1. H4TiSe4 in I-42m: ML-DFT (r2SCAN) (remark: without LO-TO splitting) highest zone-center phonon 2263 cm⁻¹
2. NbNiMg2 in Pnma: ML-DFT (r2SCAN) predicted band gap 0.0 eV
3. AlAs in P63mc, Sr on Al's site, in the growth that favours it most: ML-r2SCAN+rVV10 with HSE06 band edges (remark: further charges may be stable) formation energy with Fermi level in mid gap 2.4 eV
4. Mn(BF4)F in C2/c: ML-r2SCAN+U predicted band gap 5.0 eV
5. (30-1) ordered BeGeAs0.5P1.5 surface in C2: an ML model of the study of adsorption in HSE06+D4 (starting from r2SCAN's structures) adsorption energy of H by HSE06+D4 -0.7 eV
6. Ni (111) contact on ZnTe2 (100) (Pa-3): ML-r2SCAN+rVV10 with HSE06 band edges (remark: this method failed a lab check) electron barrier 0.7 eV
7. PAsO3 in P2_1: ML-r2SCAN+D4 formation energy -1.7 eV per atom
8. Mn4B6O12S in Cm: ML-hybrid DFT (HSE06) predicted band gap 5.1 eV
9. Ru4Sc4Ba7RbS24 in P-4m2: ML-DFT (r2SCAN) predicted band gap 0.0 eV
10. Ga impurity in Al at T = 500 K: ML-DFT (r2SCAN) free energy of segregation to grain boundaries -0.2 eV
11. LaGe on BAs(001): ML-r2SCAN with HSE06 band edges (remark: this method failed a lab check) electron barrier 1.1 eV
12. GaNiNb in F-43m: ML-DFT (r2SCAN) mean lattice thermal conductivity with one isotope of each element at 300 K by the Boltzmann equation in r2SCAN 29 W/(m K)